Learned estimates of DFT results for known or invented materials (not calculations):

amorphous Si66Al34 oxynitride with 21% N; ML-HSE06 hybrid DFT (remark: a learned potential made the glass); estimated energy gap including band tails: 4.83 eV
amorphous Si-Sc-Mg-O (cation ratio Si:Sc:Mg = 44:29:27); ML-HSE06 hybrid DFT (remark: a learned potential made the glass); estimated energy gap including band tails: 5.53 eV
amorphous germanium-arsenic-sulfur (17 at.% Ge, 14 at.% As and 69 at.% S); ML-r2SCAN+D3 (remark: a learned potential made the glass); estimated bandgap without tail states: 2.39 eV
amorphous germanium-silicon-selenium (41 at.% Ge, 3 at.% Si and 56 at.% Se); ML-r2SCAN+D3 (remark: a learned potential made the glass); estimated bandgap without tail states: 1.63 eV